ML-r²SCAN gives SiO2 with a Hf3Pb metal gate (remark: a learned potential made the glass; this method failed a lab check) an effective work function of 4.04 eV.
ML-r²SCAN gives Al2O3 with a crystalline NbTc metal gate (remark: a learned potential made the glass; this method failed a lab check) an effective work function of 4.18 eV.
ML-r²SCAN gives ZrO2 with an AuCa metal gate, with 4.5 interfacial O atoms per nm² (remark: a learned potential made the glass; this method failed a lab check) an effective work function of 3.78 eV.
ML-r²SCAN gives Al2O3 with a TaW metal gate (remark: a learned potential made the glass; this method failed a lab check) an effective work function of 3.93 eV.
ML-r²SCAN predicts that V3Ir on amorphous SiO2 (remark: a learned potential made the glass; this method failed a lab check) has an effective work function of 4.11 eV.
ML-r²SCAN predicts that ZrO2 with a Ta3Ca metal gate (remark: a learned potential made the glass; this method failed a lab check) has an effective work function of 3.55 eV.
ML-r²SCAN predicts that Al2O3 with an Y3Os metal gate (remark: a learned potential made the glass; this method failed a lab check) has an effective work function of 3.36 eV.
ML-r²SCAN predicts that HfSiO4 with a crystalline Zr3AlC4 metal gate, with 4.5 interfacial O atoms per nm² (remark: a learned potential made the glass; this method failed a lab check) has an effective work function of 3.85 eV.